README: all listed values are machine-learned estimates of what the stated method would give and should not be cited as calculations or measurements. Some random noise has been added.

Property: binding energy (positive if they attract) (between neutral defects); system: a Ta interstitial defect complexed with a vanadium dopant on a Be site in wurtzite beryllium monoxide (P6_3mc, no. 186); surrogate DFT-HSE06 value: about 0.8 eV.
Within the surrogate DFT-HSE06 approximation, the binding energy (positive if they attract) (between neutral defects) for the cobalt-chromium pair (Co_In–Cr_In) in bixbyite In2O3 takes the value 0.2 eV.
Going by surrogate DFT-HSE06, the association energy for neutral pair from neutral constituents (positive if bound) for the fluorine–silver complex (F_O–Ag_i) in ceria (cerium dioxide) (Fm-3m) should be 0.63 eV.
Within the surrogate DFT-HSE06 approximation, the E_b (positive means attraction) for neutral pair from neutral constituents for a defect pair of a Sc atom occupying a Mg lattice site and a Ti interstitial defect (Sc(Mg)–Ti(i)) in magnesium oxide (MgO) (Fm-3m, no. 225) takes the value 0.69 eV.
This section concerns the (Al_i + F_N) complex in alpha-GaN, whose association energy (neutral defects, > 0 is attractive) in surrogate DFT-HSE06 is 0.5 eV.
Surrogate DFT-HSE06 | Sn on Mg's site next to Sn on Mg's site in MgO (Fm-3m) | binding energy (positive if they attract) (between neutral defects) | 1.65 eV
For a vacancy of O next to Mn on Y's site in cubic Y2O3 (Ia-3), the pair binding energy (energy released on pairing) for neutral defects expected from surrogate DFT-HSE06 is 1.1 eV.
The value we adopt for the surrogate DFT-HSE06 binding energy (positive if they attract) (between neutral defects) of the (Bi_Zn–Ni_i) defect complex in zinc-blende TeZn is 0.7 eV.
For reference, the surrogate DFT-HSE06 binding energy (positive if they attract) (between neutral defects) for As_F-As_Ca in fluorite calcium fluoride is 6.1 eV.
The table lists the surrogate DFT-HSE06 pair binding energy (neutral pair from neutral constituents, positive if bound) for a cobalt interstitial defect paired with a carbon dopant on a tin site (Co_i–C_Sn) in rutile stannic oxide (P42/mnm, no. 136) as 2.62 eV.
The predicted E_bind (> 0 is attractive) for neutral defects for O-site Si paired with Zn-site Nb in ZnO, using surrogate DFT-HSE06, is about 2.39 eV.
Property: binding energy Eb (neutral pair from neutral constituents, positive if bound); system: As-site H complexed with B-site Ti in zinc-blende BAs; surrogate DFT-HSE06 value: 4.0 eV.
For the binding energy for neutral defects (positive if bound) of a vacancy of In next to Mg on Ga's site in CuAu-I ordered InGaAs2 (P-4m2, an ordered alloy), surrogate DFT-HSE06 yields about 0.0 eV.
Entry for a substitutional selenium impurity at the phosphorus site next to a substitutional vanadium impurity at the indium site in ZB indium monophosphide: surrogate DFT-HSE06 E_b (energy released on pairing) for neutral pair from neutral constituents = about 1.2 eV.
For the nearest-neighbour configuration of gallium occupying one W site and fluorine occupying one S site in single-layer WS2 (remark: all defects neutral), we find the surrogate DFT-HSE06 defect-pair binding energy to be 2.55 eV.
The surrogate DFT-HSE06 pairing energy (energy cost of separating the pair) for neutral pair from neutral constituents for Bi on O's site next to Mo on Hf's site in HfO2 (Pca21) is 2.0 eV.
With surrogate DFT-HSE06, the binding energy (positive if they attract) (between neutral defects) for a Pt-vacancy complex (VC–PtC) in cubic diamond (C) is 9.6 eV.
Based on surrogate DFT-HSE06, the pair binding energy (neutral pair from neutral constituents, positive if bound) for Au on Ga's site next to Ca on In's site in CuAu-I ordered InGaAs2 (P-4m2, an ordered alloy) is estimated at about 0.4 eV.
